Estimated by a model fitted to DFT

rhombohedral MgAl2Se4(0001) on top of antifluorite magnesium silicide (111) was studied in ML-estimated r²SCAN+rVV10, where its work of separation W_sep equals 0.3 J m⁻².
orthorhombic platinum monogermanide (001) on top of hexagonal zinc(0001) was studied in ML-estimated r²SCAN+rVV10, where its work of separation W_sep equals 1.7 J m⁻².
D03 triiron aluminide (111) on top of cubic yttrium nitride (100) was studied in ML-estimated r²SCAN+rVV10 (remark: this method failed a lab check: work of separation), where its work of separation W_sep equals 2.8 J m⁻².
Fd-3m YNi2(111) on R-3 ZnGeO3(0001) was studied in ML-estimated r²SCAN+rVV10 (remark: this method failed a lab check: work of separation), where its work of separation W_sep equals 3.3 J m⁻².
Within ML-estimated r²SCAN+rVV10, D022 NbGa3(112) on top of bcc niobium(110) is found to have a work of separation W_sep of 3.8 J m⁻².
rhombohedral Ba2NF(10-14) on top of orthorhombic barium hydride (100) was studied in ML-estimated r²SCAN+rVV10, where its work of separation W_sep equals 0.7 J m⁻².
cubic niobium monoxide (100) on top of trirutile magnesium antimonate (100) was studied in ML-estimated r²SCAN+rVV10 (remark: this method failed a lab check: work of separation), where its work of separation W_sep equals 3.8 J m⁻².
Within ML-estimated r²SCAN+rVV10, hexagonal magnesium(0001) on top of orthorhombic Na2PtO2(011) (remark: this method failed a lab check: work of separation) is found to have a work of separation W_sep of 0.9 J m⁻².